# Estimates from a network trained on simulations for materials that may not exist (not simulated directly)

When monolayer HfS2 on Rh(110) is calculated with ML-r2SCAN+rVV10, the work of separation without relaxation is 2.09 J m-2. When LaHI2 in P63/mmc is calculated with ML-r2SCAN+rVV10, the effective mass of holes is 1.76 m_e. When Ba3LaZnSi3F23 in C2/c is calculated with ML-r2SCAN, the bulk modulus B is 53 GPa. When Rb18CaMg2Hf6Zr6N24 in P-3m1 is calculated with ML-r2SCAN, the estimated VBM–CBM gap is 1.11 eV. We ran ML-r2SCAN+rVV10 on Sr2F4P5Se in Cm and found that its E_form is -2.14 eV atom⁻¹. When C18H15IO2S in P21 is calculated with ML-r2SCAN+rVV10 (remark: without LO-TO splitting), the top zone-centre optical mode is 3177 cm^-1. When SiO2/HfO2 (amorphous, oxide dipole layer with B/Tm = 50/50, B + Tm dose: 3.6×10¹⁴ atoms/cm²) is calculated with ML-r2SCAN (remark: a learned potential made the glass; this method failed a lab check; the HfO2 is largely crystalline), the threshold voltage shift is -0.191 V. We ran ML-r2SCAN+rVV10 on amorphous Ba48Al41Ti11 oxynitride with 61% N (remark: a learned potential made the glass) and found that its material density is 4.54 g cm⁻³. We ran an ML model of the study of adsorption in HSE06+D4 (starting from r2SCAN's structures) on FeRh5 (131) in Cmmm and found that its H adsorption energy (HSE06+D4) is -0.83 eV. We ran ML-r2SCAN on amorphous (SiO2)0.71(ZrO2)0.29 (remark: a learned potential made the glass) and found that its low-frequency dielectric constant is 6.64. We ran ML-r2SCAN with HSE06's shift on amorphous (Nb2O5)0.6(Ta2O5)0.4 (remark: a learned potential made the glass; this method failed a lab check) and found that its estimated optical gap E_opt from Tauc extrapolation is 4.24 eV. We ran ML-r2SCAN on amorphous Si64K26Ti10 oxide (remark: a learned potential made the glass) and found that its form. energy is -2.88 eV atom⁻¹. When Sc3InO6 in P21/m is calculated with ML-DD-RSH-CAM with spin-orbit coupling, the estimated VBM–CBM gap is 5.36 eV. We ran ML-r2SCAN+rVV10 with HSE06 band edges on Th_i in Th2TlK3Se6 in C2/m (remark: further charges may be stable) and found that its transition level ε(+1/0) measured from the VBM is 1.91 eV. We ran ML-HSE06 on AlIn2Mg3As3S3 in P1 and found that its estimated VBM–CBM gap is 2.12 eV. When Sb on Te's site in CdTe in F-43m is calculated with ML-HSE06 (remark: further charges may be stable), the transition level ε(+1/0) measured from the VBM is 0.08 eV.